Surrogate-model predictions

When a film of lutetium monosulfide (100) [Fm-3m] on titanium silicon carbide (0001) [P6<sub>3</sub>/mmc] is calculated with ML-predicted r2SCAN+rVV10, the work of separation is 2.7 J/m².